ML-DFT (r2SCAN) predicts that SrLaZn (I4mm) has a ħω_p of 2.9 eV.
ML-r²SCAN with HSE06's shift gives melt-quenched amorphous Hf0.74Si0.21P0.05Ox (remark: a learned potential made the glass; this method failed a lab check) a predicted Tauc bandgap E_g of 5.7 eV.
ML-hybrid DFT (HSE06) predicts that S on F's site in C15H13F (Cc) (remark: further charges may be stable) has an ε(0/−) − E_v of 2.5 eV.
ML-DFT (r2SCAN) gives Rb2Ba4UCdO9 (P2_1/m) a modulus of rigidity of 27 GPa.